Approximate values: calculated results with some random noise added.

System: a defect pair of Si replacing Zn and a H interstitial in B4 zinc oxide; functional: approximate DFT-HSE06; complex binding energy for neutral pair from neutral constituents (positive if bound): -0.34 eV.
The approximate DFT-r2SCAN data give the 3D migration energy barrier Em for N migration by the vacancy mechanism in TaC (Fm-3m, rock-salt, on C's site, paired with a vacancy of C) as 3.51 eV.
Approximate DFT-r2SCAN puts the unrelaxed work of separation for Ta3Zr on amorphous HfO2 (remark: a learned potential made the glass) at 3.0 J m-2.
For P replacing Si in α-quartz silica, the (+/−) thermodynamic transition level above the valence band edge at the approximate PBE0 level of theory is about 6.6 eV.
With exchange and correlation described by approximate r2SCAN with HSE06 band edges, the hole injection barrier for Si(110) covered by TaSi2, with Zr segregated at the interface (remark: this method failed its lab check) is about 0.57 eV.
Estimated conduction-band offset (second layer minus the first layer) for ZnS0.625Te0.375/In0.0625Al0.125Ga0.8125As on Ge(110) (remark: this method failed a lab check: barrier for electrons) (approximate HSE06 + spin-orbit coupling): 0.11 eV.
The table lists the approximate DFT-r2SCAN migration barrier Em in the [0 0 1] direction for He diffusing interstitially in wurtzite zinc oxide (q=0) as about 0.7 eV.
If approximate DFT-r2SCAN is used for vacancy-mediated Cl diffusion on the O sublattice in corundum alumina (q=+1) (remark: At the highest saddle the closed shell isn't the lowest electronic state), the resulting E_mig within the (0 0 1) plane is 5.0 eV.
The entry for the Zn0.0625Cd0.9375Te/MgSe0.125Te0.875 interface, coherently strained to (001)-oriented MgS0.0625Te0.9375 records the approximate HSE06 + spin-orbit coupling conduction-band offset (second layer minus the first layer) as about 0.93 eV.
With approximate HSE06 + spin-orbit coupling, the valence-band offset (first layer minus the second layer) for the In0.9375Ga0.0625P/In0.6875Al0.3125As interface, coherently strained to (001)-oriented InP is about -0.43 eV.
Turning to Ga diffusing interstitially in ordered ferroelectric HZO (q=+1), the approximate DFT-HSE06 migration barrier Em in the [1 0 0] direction amounts to 1.76 eV.
Based on approximate r2SCAN (Ansatz, on a learned potential's structure, coarse mesh), the segregation energy normalized by the number of defects for a Σ5(310) grain boundary in Ir with Si in hole 1 is estimated at about -1.05 eV.
The valence-band offset (first layer minus the second layer) for the InSb/In0.9375Ga0.0625As0.125Sb0.875 interface, coherently strained to (001)-oriented InAs0.125Sb0.875 (remark: a layer has next to no gap), according to approximate HSE06 + spin-orbit coupling, is about 0.07 eV.
Approximate DFT-HSE06 | a defect pair of Sn replacing In and a F interstitial in IGZO (P2/m, ordered mixed crystal) (remark: Sn_In–F_i(0) is lower with its parts further apart; Sn_In–F_i can rearrange into a lower defect; F_i can rearrange into a lower defect) | complex binding energy for neutral pair from neutral constituents (positive if bound) | 1.92 eV
Property: (2+/0) thermodynamic transition level above the valence band edge; system: a defect pair of Ge replacing Ga and Sn replacing Ga in β-gallium oxide (C2/m) (remark: at or just beyond a band edge in HSE06); approximate PBE0 value: 4.5 eV.
